Estimates, from a fitted model

compound | ML-estimated volume modulus [gigapascals]
AlV4Te8 55
P4H4BrNO6 18
Nd2Re2W2O13 120
Tb2Ti2S7 (Fd-3m) 90
Y0.1Zr0.9O1.971 180
Sr2ZnS2Cu2Se2 58
Tb3Pd2Au4 110
Ba2MgH6 (P-3m1) 38